Learned estimates of DFT results for real and hypothetical materials (not calculations).

crystal	space group	theory	shear modulus of elasticity [GPa]
Sr$_{12}$Ca$_{6}$Po$_{2}$TeSe$_{15}$	#1	ML-r2SCAN+rVV10	29.7
HgMnSe$_{3}$O$_{12}$	#13	ML-r2SCAN+U	15.0